A fitted model's guesses for known or invented materials (not calculations).

Q: What does ML-r2SCAN meta-GGA give for the Hf$_{2}$Be$_{2}$Br (10$\bar{1}$0) surface (P6$_{3}$/mmc, no. 194)?
A: The vacuum work function is 3.78 eV.

Q: What does ML-r2SCAN meta-GGA give for Ti3Au on β-Ga2O3(-201)?
A: The interface energy is -3.69 J/m².